Rough figures, taken from calculations and perturbed at random

1. MgO in Fm-3m, 1NN complex of a vacancy left by a missing O atom with a single N atom replacing O: approximate HSE06 binding energy (positive if they attract) (N_O(-1) + v_O(+1) → N_O–v_O(0)) 0.73 eV
2. wurtzite GaN, 1NN complex of Mg on the Ga sublattice with the Fe-on-Ga substitution: approximate HSE06 binding energy when E_F lies at the valence band's top 0.24 eV
3. cubic Sc2O3 in Ia-3, Zr_Sc-H_i complex: approximate HSE06 defect-pair binding energy for Zr_Sc(-1) + H_i(-1) → Zr_Sc–H_i(-2) 0.02 eV
4. InGaZnO4 in P2/m, extra O atom between lattice sites next to an interstitial O atom, an ordered alloy: approximate HSE06 pair binding energy for a Fermi level at the conduction band's bottom -0.39 eV